Surrogate-model predictions

Crystal & Symmetry & System & Functional & Remark & Result \\
\hline
4H-silicon carbide & - & vanadium replacing silicon adjacent to sulfur replacing silicon & ML-estimated HSE06 & - & E_bind (energy released on pairing) for S_Si^{+1} + vanadium_Si^{-1} ⇌ (S_Si–vanadium_Si)^{0} 0.9 eV \\
WSe2 & P63/mmc & interstitial Ti diffusion, bulk 2H, charge +2 & surrogate r2SCAN & - & hopping barrier for long-range diffusion 1.5 eV \\
crystalline InGaZnO4, with Ga and Zn ordered in rows & - & K_In-V_In pair & surrogate HSE06 & shallow levels aren't counted & -1/-2 thermodynamic level (from VBM) 1.57 eV \\
hexagonal La2O3 & - & In in place of one La atom paired with interstitial Fe & surrogate HSE06 & - & neutral complex dissociation energy 0.55 eV \\
o-HfO2 & Pca21 & interstitial Cr atom directly beside the W_Hf substitutional defect & surrogate HSE06 & - & complex binding energy, W_Hf(+1) + Cr_i(+1) → W_Hf–Cr_i(+2) 0.55 eV \\
baddeleyite (ZrO2) & - & complex of an extra H atom between lattice sites and the Ba_Zr substitutional defect at nearest-neighbour separation & ML-predicted HSE06 & - & complex binding energy for total charge +1 0.43 eV \\
Si & Fd-3m & F_Si + V_Si complex in charge state 0, diamond-cubic & ML-estimated r2SCAN & - & long-range migration barrier 2.28 eV \\
zinc-blende AlAs & - & Ca at a site normally held by Al and one Ca atom in place of a host Al atom side by side & estimated HSE06 & - & binding energy (positive if they attract) (Ca_Al(-1) + Ca_Al(-1) → Ca_Al–Ca_Al(-2)) -0.4 eV \\
α-quartz GeO2 & P3121 & substitutional Al on the Ge site immediately neighbouring Nb on the Ge sublattice & surrogate HSE06 & - & complex binding energy for total charge 0 0.94 eV \\
Hf0.5Zr0.5O2 in hafnia's polar orthorhombic form, with Hf and Zr in alternate (001) planes & - & 1NN complex of Sc at a site normally held by Zr with S occupying one O site & ML-estimated HSE06 & - & binding energy of the pair in charge state -1 0.19 eV \\
cubic In2O3 & - & 1NN complex of an extra Li atom between lattice sites with a vacancy on the O sublattice & surrogate HSE06 & shallow levels aren't counted & transition level for +3/+2 relative to the VBM 2.25 eV \\
GaP & F-43m & Na migration by the interstitial mechanism, zinc-blende, charge +1 & estimated r2SCAN & - & migration enthalpy 1.04 eV \\
orthorhombic Si2N2O & - & N on Si's site next to Re on Si's site & ML-predicted HSE06 & shallow levels aren't counted & ε(-1/-2) above the valence band maximum 4.47 eV \\
alpha-Al2O3 & R-3c & interstitial chromium atom complexed with an interstitial vanadium atom & ML-HSE06 & - & association energy (Cr_i^{-} + vanadium_i^{-} ⇌ (Cr_i–vanadium_i)^{2-}, positive means attraction) 1.22 eV \\
α-quartz SiO2 & P3221 & Cd on the Si site next to a N atom occupying an O site & ML-HSE06 & shallow levels aren't counted & -1/-2 level relative to the VBM 4.65 eV \\
molybdenite (MoS2) & P63/mmc & B on Mo's site next to C on S's site & ML-predicted HSE06 & - & association energy for B_Mo(-2) + C_S(-1) → B_Mo–C_S(-3) -0.1 eV \\
rutile TiO2 & - & Ga_Ti-W_Ti complex & ML-estimated HSE06 & - & complex binding energy, Ga_Ti(-1) + W_Ti(+1) → Ga_Ti–W_Ti(0) 0.15 eV \\
tetragonal SnO & - & Cu at an interstitial site next to substitutional Ga on the Sn site & ML-predicted HSE06 & - & neutral binding energy 0.89 eV \\
bulk 2H-WS2 & - & V_W defect in the first coordination shell of the Se_S substitutional defect & estimated HSE06 & - & pair binding energy at total charge 0 0.19 eV \\
zircon, ZrSiO4 & - & Na at a site normally held by Si with the V_Si defect as its nearest neighbour & ML-estimated HSE06 & - & binding energy (positive if they attract) (Na_Si(-3) + v_Si(-1) → Na_Si–v_Si(-4)) 0.24 eV \\
β-Ga2O3 & - & Al_Ga substitution paired with substitutional Fe on the Ga sublattice & estimated HSE06 & shallow levels aren't counted & ε(0/-1) referenced to the valence band edge 3.78 eV \\
ZnSe & - & interstitial Br atom in charge state -1, zinc-blende & estimated r2SCAN & - & activation energy for migration 0.87 eV \\
wurtzite AlN & P63mc & As_N-Ni_i pair & estimated HSE06 & - & fixed-charge binding energy (q = 0) 0.42 eV \\
BAs & F-43m & Zr_B + V_B complex in charge state -2, zinc-blende & ML-estimated r2SCAN & - & migration barrier 3.78 eV \\